Rough figures, taken from calculations and perturbed at random

* HfO2 (Pca21), complex of Al on the Hf sublattice and substitutional Ti on the Hf site at nearest-neighbour separation: approximate HSE06 (remark: the host may rearrange around Al_Hf–Ti_Hf(+1); the host may rearrange around Al_Hf(+1); the host may rearrange around Ti_Hf(+2)) binding energy for E_F pinned at the host's own trapped hole's level 0.09 eV